These notes report only estimates from a machine-learned model of what the named methods would give, not calculations or measurements. Some random noise has been added.

The ML-DFT-r2SCAN data give the segregation energy for Mn at an interstitial site located at the Si(100)/Ta2C boundary (remark: an idealized interface) as -2.64 eV.
The ML-DFT-r2SCAN data give the bulk-to-interface segregation energy for B occupying one Si site at the junction of LaB6 and Si(111) (remark: an idealized interface) as -0.80 eV.
Within the ML-DFT-r2SCAN approximation, the segregation energy per atom (most stable interface position minus a position inside the semiconductor) for a single Ti interstitial at an interface site in the W/Ge(100) stack (remark: an idealized interface) takes the value -2.3 eV.
This section concerns Si at a site normally held by Ge in the interfacial region of Nb5Si3/Ge(100) (remark: an idealized interface), whose segregation energy (energy change on moving the dopant from inside the semiconductor to its most stable interface site) in ML-DFT-r2SCAN is -0.16 eV.
The table lists the ML-DFT-r2SCAN bulk-to-interface transfer energy (dopant energy at the best interface site minus that in the semiconductor) for P on the Si sublattice at the boundary between SiGe(110) and a film of NiSi (remark: an idealized interface) as -1.0 eV.
The short answer is that the ML-DFT-r2SCAN interfacial dopant segregation energy for Hf at an interstitial site at the interface of ScNi2Ga on Si(111) (remark: an idealized interface) is -1.93 eV.
Within ML-DFT-r2SCAN, the segregation energy (energy change on moving the dopant from inside the semiconductor to its most stable interface site) for an interface between Ho0.7Si0.3O1.41N0.16 and Ge(100) containing the vanadium interstitial (remark: an idealized interface; a learned potential made the glass) comes to about -6.8 eV.
